These calculated values have been blurred a little, so none is exact

crystal  symmetry  system  theory  remark  result
wurtzite BeO  -  Li_Be with a neighbouring V_Be in the -3 charge state  approximate HSE06  The guest and the vacancy have formal charges of one sign, so they may repel, and be kept together only by the definition  migration barrier (within the (0 0 1) plane) 1.87 eV
TiO2  P42/mnm  C on interstitial sites, q = +4, rutile  approximate r2SCAN  -  migration barrier (along [0 0 1]) 0.83 eV